Estimates for ideal, clean interfaces

According to ML-predicted r2SCAN+rVV10, a TiO$_2$(110) [P4$_2$/mnm]/orthorhombic SrGa$_2$Te$_4$(110) junction has a work of separation of 0.6 J m⁻².